# Neural-network predictions for real and hypothetical materials

ML-r2SCAN+rVV10 with HSE06 band edges run on Ni3Si(111) on top of ZnO(10-10) (remark: this method failed a lab check) finished: ΦBn = 0.1 eV
ML-r²SCAN run on AcNbO4 in P3_1 finished: κL (avg., isotopically pure, 300 K, r2SCAN-BTE) = 1.7 W/m-K
ML-r²SCAN run on FeGaAl(1 0 2) surface in Pmmm finished: H adsorption energy (r2SCAN) = -0.6 eV
ML-r2SCAN+rVV10 with HSE06 band edges run on KTaO3(110) covered by Ir(111) finished: ΦBn = 0.1 eV
ML-r²SCAN run on TiTaC in R-3m finished: modulus of elasticity in shear = 77 GPa
ML-r2SCAN+rVV10 run on amorphous Si–Zr–O–N (38.2 at.% Si, 3.8 at.% Zr, 5.8 at.% O and 52.2 at.% N) (remark: a learned potential made the glass) finished: Young's modulus of elasticity = 228 GPa
ML-r²SCAN run on Sc4Pd3Ni in R-3m finished: modulus of elasticity in shear = 41 GPa
ML-HSE06 run on amorphous As48Se12Al8S32 (remark: a learned potential made the glass) finished: predicted bandgap without tail states = 2.1 eV
ML-r²SCAN run on Rh host with Li solute at T = 450 K finished: intergranular segregation free energy = -0.3 eV
ML-r2SCAN+rVV10 run on amorphous Hf–Si–B–O (30.8 at.% Hf, 1.7 at.% Si, 1 at.% B and 66.5 at.% O) (remark: a learned potential made the glass) finished: Young's modulus of elasticity = 145 GPa
ML-r²SCAN run on LuCo4B4 in P42/nmc finished: modulus of elasticity in shear = 121 GPa
ML-r²SCAN run on Ta4MoCo5 in P4/mmm finished: plasma energy ħω_p = 4.2 eV
ML-r2SCAN with HSE06's shift run on amorphous Hf29.7Ti2.3Zr1.3O66.7 (remark: a learned potential made the glass; this method failed a lab check) finished: predicted Tauc gap = 4.5 eV
ML-r2SCAN+rVV10 run on PtSe in R-3m finished: modulus of elasticity in shear = 28 GPa
an ML model of a dielectric-dependent hybrid + spin-orbit coupling run on BaTiO3/SrZr0.25Ti0.75O3 on a (001) LaAl0.5Ga0.5O3 substrate (remark: this method failed a lab check) finished: conduction-band edge of SrZr0.25Ti0.75O3 above that of BaTiO3 = 0.1 eV
ML-HSE06 run on As2TeSeS in P-1 finished: high-frequency relative permittivity = 9